Approximate values from a learned model for materials that may not exist:

We ran ML-r²SCAN on As4Si5TaZr14 (P4/mcc) and found that its compression modulus is 140 GPa.
We ran ML-r²SCAN on Mn2CoB2 (Cmmm) and found that its compression modulus is 206 GPa.